ML-r2SCAN+rVV10 predicts that Y₄InTe₂Se [P2/m] has a R at λ = 450 nm of 29.9 %.